Q: What does ML-HSE06 give for Ga2Se3TeZn in P1?
A: The predicted VBM–CBM gap is 2.19 eV.